* Sr3Se2S [Cc, No. 9], (101) facet: ML-r²SCAN+rVV10 surface energy 0.55 J/m2
* bilayer Ti2BiTe2: ML-r²SCAN+rVV10 (remark: this method failed a lab check) work of separation 0.376 J/m²
* Mg2IrIn [P63/mmc], (11-24) surface: ML-r²SCAN work function 3.76 eV
* Ga0.625Al0.375Sb/InSb0.0625As0.9375 interface on In0.3125Ga0.6875Sb(001): ML-HSE06 with spin–orbit coupling (remark: this method failed a lab check) hole barrier from the first layer into the second 0.30 eV
* Nb2Mn3Ir [C2/m, No. 12]: ML-r²SCAN formation energy -0.24 eV/atom
* Sr2Ag2SeSF2 [P4mm]: ML-r²SCAN (remark: without LO-TO splitting) highest zone-center phonon frequency 307 cm-1
* LaAu4Zn2 [I4/mmm, No. 139], La/Au site exchange, charge: 0: ML-r²SCAN energy to exchange two nearby atoms 2.85 eV
* Zn2P2S6 [C2/m, No. 12], Cl atom occupying a S lattice site: ML-HSE (remark: further charges may be stable) transition level above valence band (+1/0) 1.78 eV